Approximate values from a learned model for known or invented materials (not first-principles results).

* BaZr(BO3)2 (space group R-3), (01-12) surface: ML-DFT (r2SCAN) VBM depth below vacuum 6.89 eV